At the ML-r²SCAN shifted to the HSE06 gap level, As3 O16 Sc3 V1 Y1 (space group P3121) shows a refractive index n_c at 589 nm of 2.01. According to ML-r²SCAN+U, Nb1 O9 Sr3 Ti2 (space group P-3m1) has an inverse volume compressibility of 187 GPa.